Machine-learning estimates, not calculations

- Hf(0001)/MoSi$_2$(001) interface: surrogate r2SCAN+rVV10 (remark: this method has passed no lab check, and failed one on pairs that react) ideal work of separation 4.25 J/m^2
- Po(100) on a Co$_2$FeAl(110) substrate: surrogate r2SCAN+rVV10 ideal work of separation 1.74 J/m^2